Surrogate-model predictions

With estimated HSE06, we obtain for S on O's site next to Y on Hf's site in polar orthorhombic HfO2 a fixed-charge binding energy (q = -1) of 0.09 eV. Calculations on Sc occupying one Si site in the first coordination shell of an empty Si lattice site in α-quartz SiO2 with ML-predicted HSE06 yield a binding energy of the 0 complex of 2.88 eV. With surrogate HSE06, we obtain for boron replacing a zirconium atom next to sulfur at an oxygen site in monoclinic ZrO2 (remark: shallow levels aren't counted) an energy of the +5/+3 transition above the valence band top of 1.13 eV. Calculations on a complex of Ca replacing an Al atom and interstitial O in α-Al2O3 with surrogate HSE06 (remark: shallow levels aren't counted) yield a (-1/-3) level measured from the valence band maximum of 4.65 eV.